Crystal; Symmetry; Theory; Result
C8H16F2O6S; C2/c; ML-r2SCAN+rVV10; effective mass of electrons 4.6 m0
Ca4Tm3Al12As5O34; I-43m; ML-DFT (r2SCAN); electronic dielectric permittivity εel (r2SCAN meta-GGA) 3.25